Surrogate-model predictions

Q: What does ML-estimated r2SCAN+rVV10 give for Co(0001) deposited on MnP-type NiGe(111) (remark: this method has passed no lab check, and failed one on pairs that react)?
A: The work of separation is 3.4 J m⁻².

Task: estimate the ML-estimated r2SCAN+rVV10 result for Sb(011̄5) [R3̄m] on a V(110) [Im3̄m] substrate.
Answer: work of separation 2.71 J m⁻²

Q: What does ML-estimated r2SCAN+rVV10 give for NbRu(101) [P4/mmm] on a Sc₂C(101̄0) [P3̄m1] substrate?
A: The work of separation is 2.9 J m⁻².

Q: What does ML-estimated r2SCAN+rVV10 give for I4/m Ti4O5(001) on Pm-3m AuZn(110)?
A: The work of separation is 2.11 J m⁻².

Q: What does ML-estimated r2SCAN+rVV10 give for ScSi(010) [Cmcm] on a CaO₂H₂(0001) [P3̄m1] substrate (remark: this method failed a lab check: work of separation)?
A: The work of separation is 0.77 J m⁻².

Task: estimate the ML-estimated r2SCAN+rVV10 result for V(110) [Im3̄m] on an AuSn₄(010) [Ccce] substrate.
Answer: work of separation 2.89 J m⁻²

Q: What does ML-estimated r2SCAN+rVV10 give for Ga(010) deposited on anti-CdI2-type Ta₂C(011̄2) (remark: this method has passed no lab check, and failed one on pairs that react)?
A: The work of separation is 3.48 J m⁻².

Task: estimate the ML-estimated r2SCAN+rVV10 result for I4/mcm Ta5Si3(110) on Pm-3m Ni3Si(110).
Answer: work of separation 5.47 J m⁻²

Q: What does ML-estimated r2SCAN+rVV10 give for I-4 ZnGa2Te4(100) on I-42d MgSiAs2(101)?
A: The work of separation is 0.54 J m⁻².

Task: estimate the ML-estimated r2SCAN+rVV10 result for ZnRh₂O₄(100) [Fd3̄m] on a PbS(100) [Fm3̄m] substrate.
Answer: work of separation 1.47 J m⁻²

Task: estimate the ML-estimated r2SCAN+rVV10 result for CuInS₂(101) [I4̄2d] on a KAuO₂(011) [Pmmm] substrate.
Answer: work of separation 0.46 J m⁻²

Q: What does ML-estimated r2SCAN+rVV10 give for Ta₂N(112̄1̄) [P3̄1m] on a MoC(101̄0) [P6̄m2] substrate?
A: The work of separation is 5.52 J m⁻².

Q: What does ML-estimated r2SCAN+rVV10 give for PtGe₂(110) [Pnnm] on a ZnTe(111)B [F4̄3m] substrate (remark: this method failed a lab check: work of separation)?
A: The work of separation is 0.72 J m⁻².

Q: What does ML-estimated r2SCAN+rVV10 give for HgIn(101̄4) [R3̄m] on a TiTc(111) [Pm3̄m] substrate?
A: The work of separation is 2.72 J m⁻².

Task: estimate the ML-estimated r2SCAN+rVV10 result for R-3m PdCoO2(01-12) on Cc Ga2Se3(010) (remark: this method failed a lab check: work of separation).
Answer: work of separation 0.85 J m⁻²

Q: What does ML-estimated r2SCAN+rVV10 give for Ti₂N(110) [P4₂/mnm] on a MgBe₂N₂(101̄1) [P3̄m1] substrate (remark: this method failed a lab check: work of separation)?
A: The work of separation is 1.23 J m⁻².

Q: What does ML-estimated r2SCAN+rVV10 give for La₂O₂S(011̄1) [P3̄m1] on a Mg₂Sn(110) [Fm3̄m] substrate?
A: The work of separation is 0.78 J m⁻².

Q: What does ML-estimated r2SCAN+rVV10 give for Sc₂C(0001) [P3̄m1] on a CsCuO(110) [Cmcm] substrate (remark: this method failed a lab check: work of separation)?
A: The work of separation is 0.45 J m⁻².

Q: What does ML-estimated r2SCAN+rVV10 give for Pnma LaAsTe(001) on P-3m1 CaMg2As2(10-11)?
A: The work of separation is 0.8 J m⁻².

Q: What does ML-estimated r2SCAN+rVV10 give for ZnPdF₆(0001) [R3̄] on a SiO₂(101) [I4̄2d] substrate?
A: The work of separation is 1.34 J m⁻².

Q: What does ML-estimated r2SCAN+rVV10 give for YZn(110) [Pm3̄m] on a Ca₂AsI(101̄4) [R3̄m] substrate (remark: this method failed a lab check: work of separation)?
A: The work of separation is 0.86 J m⁻².

Q: What does ML-estimated r2SCAN+rVV10 give for NiSi(001) [Pnma] on a NbGa₃(001) [I4/mmm] substrate?
A: The work of separation is 2.94 J m⁻².

Q: What does ML-estimated r2SCAN+rVV10 give for TaN(101̄0) [P6̄m2] on a Nb₂C(100) [Pnma] substrate?
A: The work of separation is 3.05 J m⁻².

Task: estimate the ML-estimated r2SCAN+rVV10 result for TaO₂(110) [P4₂/mnm] on a LiGa(111) [Fd3̄m] substrate.
Answer: work of separation 1.08 J m⁻²

Q: What does ML-estimated r2SCAN+rVV10 give for Cu₂GeTe₃(010) [Imm2] on a Ti₃Se₄(101̄0) [P6₃/m] substrate?
A: The work of separation is 0.89 J m⁻².

Task: estimate the ML-estimated r2SCAN+rVV10 result for CoSi₂(111) [Fm3̄m] on a TiAl₃(001) [I4/mmm] substrate.
Answer: work of separation 3.38 J m⁻²

Q: What does ML-estimated r2SCAN+rVV10 give for NbTe₄(110) [P4/mcc] on a Cu₂ZnSiTe₄(103) [I4̄2m] substrate (remark: this method failed a lab check: work of separation)?
A: The work of separation is 0.38 J m⁻².

Q: What does ML-estimated r2SCAN+rVV10 give for Nb₅Ge₃(101) [I4/mcm] on a ZrH₂(101) [I4/mmm] substrate?
A: The work of separation is 2.58 J m⁻².

Task: estimate the ML-estimated r2SCAN+rVV10 result for ThP(100) [Fm3̄m] on a Pd(100) [Fm3̄m] substrate.
Answer: work of separation 3.66 J m⁻²

Task: estimate the ML-estimated r2SCAN+rVV10 result for La(001) deposited on FeB-type HfSi(210) (remark: this method has passed no lab check, and failed one on pairs that react).
Answer: work of separation 2.4 J m⁻²

Task: estimate the ML-estimated r2SCAN+rVV10 result for Mn₂Au(103) [I4/mmm] on a CaCd₂P₂(101̄1) [P3̄m1] substrate (remark: this method failed a lab check: work of separation).
Answer: work of separation 1.38 J m⁻²

Q: What does ML-estimated r2SCAN+rVV10 give for Hf(0001) on N-ended MoN(11−20) (δ-MoN structure) (remark: this method has passed no lab check, and failed one on pairs that react)?
A: The work of separation is 4.54 J m⁻².